Estimates for ideal, clean interfaces

- cubic Cu(110)/orthorhombic SiSe2(010) interface: ML-estimated r²SCAN+rVV10 (remark: this method failed a lab check: work of separation) interfacial work of separation 0.66 J/m^2